MnTe7O16 [C2], temperature: 300
functional: ML-r²SCAN
directionally averaged lattice thermal conductivity κ_l at room temperature for a monoisotopic composition (Peierls–Boltzmann equation, r2SCAN): 1.30 W/m·K

HfBaN2 [P-1], at a temperature of 300 K
functional: ML-r²SCAN
κ_L (isotopically pure): 2.85 W/m·K

La3Bi3Pb5Se6S8 [P-1]
functional: ML-r²SCAN
directionally averaged lattice thermal conductivity κ_l at room temperature for a monoisotopic composition (Peierls–Boltzmann equation, r2SCAN): 0.82 W/m·K

Ca3Al2Si2SnB6O21 [P3], at 300 K
functional: ML-r²SCAN
κ_L (isotopically pure): 5.9 W/m·K

Tb2Si2O7 [P-1], temperature: 300
functional: ML-r²SCAN
directionally averaged lattice thermal conductivity κ_l at room temperature for a monoisotopic composition (Peierls–Boltzmann equation, r2SCAN): 1.77 W/m·K

GaAsO3 [R3m], at a temperature of 300 K
functional: ML-r²SCAN
κ_L (isotopically pure): 9.3 W/m·K

GaSc2HSe5 [P-1]
functional: ML-r²SCAN
directionally averaged lattice thermal conductivity κ_l at room temperature for a monoisotopic composition (Peierls–Boltzmann equation, r2SCAN): 2.35 W/m·K

CuAg3O2 [R-3m]
functional: ML-r²SCAN
directionally averaged lattice thermal conductivity κ_l at room temperature for a monoisotopic composition (Peierls–Boltzmann equation, r2SCAN): 2.01 W/m·K

Pd2Be4Se5S [P-4m2]
functional: ML-r²SCAN
directionally averaged lattice thermal conductivity κ_l at room temperature for a monoisotopic composition (Peierls–Boltzmann equation, r2SCAN): 26.2 W/m·K

AlIn3P4 [P-43m], at a temperature of 300 K
functional: ML-r2SCAN+rVV10
κ_L (isotopically pure): 37 W/m·K

BiLaO3 [P4/m], at a temperature of 300 K
functional: ML-r²SCAN
κ_L (isotopically pure): 2.79 W/m·K

SnGeF4 [P-1], at a temperature of 300 K
functional: ML-r2SCAN+rVV10
κ_L (isotopically pure): 1.07 W/m·K

AgGa2MnLuS6 [I-42d]
functional: ML-r2SCAN+rVV10
directionally averaged lattice thermal conductivity κ_l at room temperature for a monoisotopic composition (Peierls–Boltzmann equation, r2SCAN): 1.56 W/m·K

Na6TeO6 [R-3], at a temperature of 300 K
functional: ML-r²SCAN
κ_L (isotopically pure): 3.3 W/m·K

Li8PoTe3 [P6_3/m], temperature: 300
functional: ML-r²SCAN
directionally averaged lattice thermal conductivity κ_l at room temperature for a monoisotopic composition (Peierls–Boltzmann equation, r2SCAN): 1.98 W/m·K

Ag2ZnSnO4 [I-42m], temperature: 300
functional: ML-r²SCAN
directionally averaged lattice thermal conductivity κ_l at room temperature for a monoisotopic composition (Peierls–Boltzmann equation, r2SCAN): 1.18 W/m·K